Estimated by a model fitted to DFT

Calculations on MoP(0001) (P-6m2)/ZnSe(110) (F-43m) with ML-predicted r²SCAN+rVV10 (remark: this method failed a lab check: work of separation) yield a work of separation of 2.6 J/m².
Calculations on LaRh(010) (Cmcm)/BaSnO<sub>3</sub>(100) (Pm-3m) with ML-predicted r²SCAN+rVV10 (remark: this method failed a lab check: work of separation) yield a work of separation of 3.4 J/m².
With ML-predicted r²SCAN+rVV10, we obtain for TiIr<sub>3</sub>(100) (Pm-3m)/GdInO<sub>3</sub>(10-10) (P6<sub>3</sub>cm) (remark: this method failed a lab check: work of separation) a work of separation of 2.7 J/m².
With ML-predicted r²SCAN+rVV10, we obtain for HfN(100) (Fm-3m)/Ta(110) (Im-3m) a work of separation of 3 J/m².
Calculations on the Be(0001)–B-terminated MgB<sub>2</sub>(0001) interface with ML-predicted r²SCAN+rVV10 (remark: this method has passed no lab check, and failed one on pairs that react) yield a work of separation of 4.3 J/m².
Calculations on Li(111) (Im-3m)/CuBS<sub>2</sub>(103) (I-42d) with ML-predicted r²SCAN+rVV10 (remark: this method failed a lab check: work of separation) yield a work of separation of 1.5 J/m².
With ML-predicted r²SCAN+rVV10, we obtain for V<sub>3</sub>B<sub>2</sub>(201) (P4/mbm)/WC(10-10) (P-6m2) a work of separation of 5.6 J/m².
Calculations on Ccce AuSn4(010) on P4/mmm MnPt(101) with ML-predicted r²SCAN+rVV10 yield a work of separation of 1.9 J/m².
Calculations on Zr(0001) (P6<sub>3</sub>/mmc)/CuPN<sub>2</sub>(100) (I-42d) with ML-predicted r²SCAN+rVV10 (remark: this method failed a lab check: work of separation) yield a work of separation of 4.3 J/m².
With ML-predicted r²SCAN+rVV10, we obtain for TiC(100) (Fm-3m)/Bi<sub>2</sub>Se<sub>3</sub>O<sub>10</sub>(110) (C2/c) (remark: this method failed a lab check: work of separation) a work of separation of 1 J/m².
With ML-predicted r²SCAN+rVV10, we obtain for the Al(001)–polar orthorhombic hafnia-structured HfO<sub>2</sub>(210) interface (remark: this method failed a lab check: a work of adhesion's change between two substrates) a work of separation of 1.3 J/m².
Calculations on HoRh(110) (Pm-3m)/Ag<sub>2</sub>BaSnS<sub>4</sub>(001) (I222) with ML-predicted r²SCAN+rVV10 (remark: this method failed a lab check: work of separation) yield a work of separation of 2 J/m².
Calculations on Nb(111) (Im-3m)/Si(100) (Fd-3m) with ML-predicted r²SCAN+rVV10 (remark: this method failed a lab check: work of separation) yield a work of separation of 4.3 J/m².
With ML-predicted r²SCAN+rVV10, we obtain for BiInO<sub>3</sub>(100) (Pna2<sub>1</sub>)/UO<sub>3</sub>(110) (Pm-3m) a work of separation of 1.9 J/m².
With ML-predicted r²SCAN+rVV10, we obtain for Sr<sub>3</sub>SnO(100) (Pm-3m)/Y<sub>2</sub>Si<sub>2</sub>O<sub>7</sub>(110) (C2/m) (remark: this method failed a lab check: work of separation) a work of separation of 1 J/m².
With ML-predicted r²SCAN+rVV10, we obtain for Fm-3m YH2(111) on Pm-3m ZrRu(100) a work of separation of 3.3 J/m².
With ML-predicted r²SCAN+rVV10, we obtain for Sr<sub>2</sub>Ta<sub>2</sub>O<sub>7</sub>(010) (Cmcm)/VFeSb(110) (F-43m) a work of separation of 1.1 J/m².
Calculations on Cmce Bi2TeO6(010) on P4/nmm SnO(001) with ML-predicted r²SCAN+rVV10 yield a work of separation of 1.4 J/m².
Calculations on Ti<sub>5</sub>Si<sub>4</sub>(101) (P4<sub>1</sub>2<sub>1</sub>2)/Pt<sub>2</sub>Ge(10-10) (P-62m) with ML-predicted r²SCAN+rVV10 yield a work of separation of 4.2 J/m².
With ML-predicted r²SCAN+rVV10, we obtain for GdSb(100) (Fm-3m)/V<sub>3</sub>B<sub>4</sub>(110) (Immm) a work of separation of 2.4 J/m².
Calculations on Fd-3m LaRh2(111) on Pnma CaSc2O4(100) with ML-predicted r²SCAN+rVV10 (remark: this method failed a lab check: work of separation) yield a work of separation of 1.5 J/m².
Calculations on TiN(100) (Fm-3m)/FePt(100) (P4/mmm) with ML-predicted r²SCAN+rVV10 yield a work of separation of 2.6 J/m².
Calculations on R-3m Y2C(10-14) on Im-3m Na(111) with ML-predicted r²SCAN+rVV10 yield a work of separation of 0.7 J/m².
With ML-predicted r²SCAN+rVV10, we obtain for TiSi(110) (Pnma)/CaCl<sub>2</sub>(110) (Pnnm) (remark: this method failed a lab check: work of separation) a work of separation of 0.5 J/m².
With ML-predicted r²SCAN+rVV10, we obtain for BaTiO<sub>3</sub>(100) (P4mm)/KSnAs(10-10) (P6<sub>3</sub>mc) a work of separation of 1 J/m².
With ML-predicted r²SCAN+rVV10, we obtain for NdHg(110) (Pm-3m)/LaGa<sub>2</sub>(0001) (P6/mmm) a work of separation of 2.1 J/m².
Calculations on Cmc21 Ge2ON2(100) on R-3m LiCoO2(0001) with ML-predicted r²SCAN+rVV10 yield a work of separation of 1.7 J/m².
Calculations on TiAl<sub>3</sub>(112) (I4/mmm)/VTc(110) (Pm-3m) with ML-predicted r²SCAN+rVV10 yield a work of separation of 4.7 J/m².
With ML-predicted r²SCAN+rVV10, we obtain for In(101) (I4/mmm)/Y<sub>2</sub>Si<sub>2</sub>O<sub>7</sub>(110) (C2/m) (remark: this method failed a lab check: work of separation) a work of separation of 0.5 J/m².
With ML-predicted r²SCAN+rVV10, we obtain for Ti<sub>3</sub>InN(100) (Pm-3m)/LaSb(100) (Fm-3m) a work of separation of 1.5 J/m².
With ML-predicted r²SCAN+rVV10, we obtain for P-3m1 TiSe2(0001) on P63/mmc BaAgSb(0001) (remark: this method failed a lab check: work of separation) a work of separation of 0.8 J/m².
With ML-predicted r²SCAN+rVV10, we obtain for Y<sub>2</sub>MoO<sub>6</sub>(010) (C2/c)/Ga<sub>2</sub>AsP(112) (P-4m2) [zincblende (110)] a work of separation of 1.2 J/m².